Learned estimates of DFT results.

[ML-HSE06] Tm2Cu(SO4)2(TeO3)2 in I4_1/a (remark: 4f levels left out): predicted VBM–CBM gap = 4.11 eV
[ML-DD-r2SCANH with spin-orbit coupling] Zr2O3(TeO3) in P2_1: predicted VBM–CBM gap = 5.12 eV
[ML-HSE06] Na4Co2W2N7 in P-1: predicted VBM–CBM gap = 1.72 eV
[ML-HSE06] LiCoTh2N4 in Pmn2_1: predicted VBM–CBM gap = 1.61 eV
[ML-HSE06] Ca3Al2O6 in P1: predicted VBM–CBM gap = 5.18 eV
[ML-HSE06] KCeAgS3 in Cmcm: predicted VBM–CBM gap = 1.90 eV
[ML-HSE06] Ba2CaReHN4 in P2_1: predicted VBM–CBM gap = 3.07 eV
[ML-HSE06] Fr2Cs2PtBrCl15 in I4mm: predicted VBM–CBM gap = 2.61 eV
[ML-HSE06] C10H8N6 in P2_1: predicted VBM–CBM gap = 4.15 eV
[ML-DD-r2SCANH with spin-orbit coupling] YBe[BO3(OH)](OH) in P2_1: predicted VBM–CBM gap = 8.65 eV
[ML-HSE06] Cu2NiO3 in Cmmm: predicted VBM–CBM gap = 2.71 eV
[ML-HSE06] Ce2VO2Se2 in P-4m2: predicted VBM–CBM gap = 1.84 eV